A fitted model's guesses (not calculations):

[ML-r2SCAN with HSE06's shift] B0.46Si0.44Ti0.1O1.77 glass (remark: a learned potential made the glass; this method failed a lab check): estimated Tauc gap = 5.20 eV
[ML-r2SCAN with HSE06's shift] Hf0.56Si0.24Mg0.15Ti0.05O1.85 glass (remark: a learned potential made the glass; this method failed a lab check): estimated Tauc gap = 4.64 eV
[ML-r2SCAN with HSE06's shift] Al0.7Ta0.24La0.06O1.74 glass (remark: a learned potential made the glass; this method failed a lab check): estimated Tauc gap = 5.14 eV
[ML-r2SCAN with HSE06's shift] Ti0.57Zr0.43O2 glass (remark: a learned potential made the glass; this method failed a lab check): estimated Tauc gap = 4.17 eV
[ML-r2SCAN with HSE06's shift] amorphous Pb35Al27Ti22Te16 oxide (remark: a learned potential made the glass; this method failed a lab check): estimated Tauc gap = 3.67 eV
[ML-r2SCAN with HSE06's shift] amorphous Sn4S96 (remark: a learned potential made the glass; this method failed a lab check): estimated Tauc gap = 2.26 eV
[ML-r2SCAN with HSE06's shift] Al0.62Ta0.24Ti0.14O1.81 glass (remark: a learned potential made the glass; this method failed a lab check): estimated Tauc gap = 4.43 eV
[ML-r2SCAN with HSE06's shift] Si0.87Hf0.08Sr0.05O1.95 glass (remark: a learned potential made the glass; this method failed a lab check): estimated Tauc gap = 6.63 eV
[ML-r2SCAN with HSE06's shift] Ge0.27As0.26Se0.47 glass (remark: a learned potential made the glass; this method failed a lab check): estimated Tauc gap = 1.23 eV
[ML-r2SCAN with HSE06's shift] As0.6Sb0.16Se0.24 glass (remark: a learned potential made the glass; this method failed a lab check): estimated Tauc gap = 0.78 eV
[ML-r2SCAN with HSE06's shift] Ta0.59Pb0.29Hf0.12O2 glass (remark: a learned potential made the glass; this method failed a lab check): estimated Tauc gap = 4.24 eV
[ML-r2SCAN with HSE06's shift] W0.58Al0.42O2.37 glass (remark: a learned potential made the glass; this method failed a lab check): estimated Tauc gap = 4.28 eV